According to ML-r2SCAN, Ba2Mn2Au in P4/mbm has an average interband ε₂ between 800 and 2500 nm of 28.4.

At the ML-r2SCAN level, La2Sr4PtSi4 in Fmmm shows an average interband ε₂ between 800 and 2500 nm of 16.8.

According to ML-r2SCAN, HfCu4Cr in F-43m has an average interband ε₂ between 800 and 2500 nm of 37.7.

According to ML-r2SCAN+rVV10, La2YTi3Sb4 in R-3m has an average interband ε₂ between 800 and 2500 nm of 20.7.

At the ML-r2SCAN level, Zr4Sc8Ti3Co3 in P4/mcc shows an average interband ε₂ between 800 and 2500 nm of 43.2.

At the ML-r2SCAN level, YCu2Ga2 in I4/mmm shows an average interband ε₂ between 800 and 2500 nm of 25.3.

At the ML-r2SCAN+rVV10 level, La4NiSn8 in C2/c shows an average interband ε₂ between 800 and 2500 nm of 37.5.

At the ML-r2SCAN level, NiHfCa6 in P4/mmm shows an average interband ε₂ between 800 and 2500 nm of 33.9.

According to ML-r2SCAN, Ba2Pt2In in Cmmm has an average interband ε₂ between 800 and 2500 nm of 22.8.

According to ML-r2SCAN, BaTbY3 in Cmcm has an average interband ε₂ between 800 and 2500 nm of 31.9.

According to ML-r2SCAN, Nb2Sn6IrRu7 in P3m1 has an average interband ε₂ between 800 and 2500 nm of 28.2.

According to ML-r2SCAN, La9V12In14Ir3Rh6 in P4/mmm has an average interband ε₂ between 800 and 2500 nm of 38.9.

According to ML-r2SCAN, Zr2Ta3Al10Fe27Pd18 in C2 has an average interband ε₂ between 800 and 2500 nm of 44.7.

At the ML-r2SCAN level, SrNiSnAs2 in P4/nmm shows an average interband ε₂ between 800 and 2500 nm of 26.9.

According to ML-r2SCAN, HfTi2C3 in Immm has an average interband ε₂ between 800 and 2500 nm of 25.5.

At the ML-r2SCAN level, Sr5Ga4Co2PRh3 in Cmm2 shows an average interband ε₂ between 800 and 2500 nm of 29.0.

At the ML-r2SCAN level, MnCu3 in P63/mmc shows an average interband ε₂ between 800 and 2500 nm of 28.7.

According to ML-r2SCAN, SnPt4Ag in F-43m has an average interband ε₂ between 800 and 2500 nm of 45.9.

According to ML-r2SCAN, Ti4GeN2 in Cmcm has an average interband ε₂ between 800 and 2500 nm of 41.2.

At the ML-r2SCAN level, Y4Mg3Ga2 in P4/mmm shows an average interband ε₂ between 800 and 2500 nm of 35.7.

At the ML-r2SCAN level, GaCoNi3Sn6Pd10 in I4mm shows an average interband ε₂ between 800 and 2500 nm of 45.0.

At the ML-r2SCAN level, K4LaY2Fe6Sn2 in C2 shows an average interband ε₂ between 800 and 2500 nm of 21.9.

At the ML-r2SCAN level, YHf2Cr2Si3Rh3 in P4mm shows an average interband ε₂ between 800 and 2500 nm of 28.5.

At the ML-r2SCAN level, AgSc6S4 in Cmcm shows an average interband ε₂ between 800 and 2500 nm of 34.2.